Estimates for ideal, clean interfaces

With ML-r2SCAN+rVV10, we obtain for silver aluminum selenide (101) on top of titanium dioxide (101) (P4<sub>2</sub>/mnm) an interface separation energy of 0.96 J m⁻².